Estimates, from a fitted model

# ML-estimated melting point [kelvin]; ML-estimated energy of formation [eV/atom]; ML-estimated volume per atom [Å³]; ML-estimated Young modulus [GPa]
YbPd5: 1842 -0.45 17.01 149
Pt3As2Se2: 1053 -0.39 19.06 62
Sc4Si2AgBiSe4: 1519 -1.17 21.4 93
Yb3Co5: 1285 -0.18 16.03 92
NaAsSe3: 634 -0.46 26.6 22.6
LiCo: 929 0.05 13.02 66
Sn5Y3: 1444 -0.73 25.9 92
Mg3Hf (Fm-3m, no. 225): 1193 0.00 21.9 82
TiCo2Pb: 1515 -0.18 14.56 157
PrK2Br5: 866 -2.18 32.8 22.8
SnAlH5: 447 0.09 12.96 33.9
Sr3Ti8Ru2: 1269 -0.13 22.5 70
SbIr: 1806 -0.33 18.86 180
Rb5NCl2: 731 -1.08 36.2 16.1
GdRb3Br6: 977 -2.10 39.2 17.2
Zr7Se3: 2006 -1.02 20.6 141